At the ML-r2SCAN + SOC level, Al₂As₉Ba₆Ti [No. 14] shows a spin-splitting coefficient α for conduction electrons of 0.0000 eV Å.
According to ML-r2SCAN + SOC, Cl₈Cs₆Pb [No. 225] has a spin-splitting coefficient α for conduction electrons of 0.0000 eV Å.
According to ML-r2SCAN + SOC, Br₃Cl₃Cs₈O [No. 166] has a spin-splitting coefficient α for conduction electrons of 0.0000 eV Å.
At the ML-r2SCAN + SOC level, Na2Cs6PtO6 [R-3] shows a spin-splitting coefficient α for conduction electrons of 0.0000 eV Å.
According to ML-r2SCAN + SOC, C7H7LiO4 [P21/c] has a spin-splitting coefficient α for conduction electrons of 0.0000 eV Å.
According to ML-r2SCAN + SOC, CH₄LiO₃P [No. 14] has a spin-splitting coefficient α for conduction electrons of 0.0000 eV Å.
At the ML-r2SCAN + SOC level, CsCuSe [No. 194] shows a spin-splitting coefficient α for conduction electrons of 0.0000 eV Å.
According to ML-r2SCAN + SOC, NH₄CdPO₄·H₂O [No. 62] has a spin-splitting coefficient α for conduction electrons of 0.0000 eV Å.
According to ML-r2SCAN + SOC, Au₂SeTe₂Zr [No. 12] has a spin-splitting coefficient α for conduction electrons of 0.0000 eV Å.
At the ML-r2SCAN + SOC level, AgBr₆LuNa₂ [No. 225] shows a spin-splitting coefficient α for conduction electrons of 0.0000 eV Å.
According to ML-r2SCAN + SOC, Li5TlFeH6O2 [Ibam] has a spin-splitting coefficient α for conduction electrons of 0.0000 eV Å.
At the ML-r2SCAN + SOC level, H₄K₃Rb [No. 65] shows a spin-splitting coefficient α for conduction electrons of 0.0000 eV Å.